Estimated by a model fitted to DFT

Formula	System	Functional	E_bind (> 0 is attractive) for neutral pair from neutral constituents [eV]
α-Al2O3	complex of a K dopant on an Al site and Cu at an interstitial site	ML-DFT-HSE06	9.2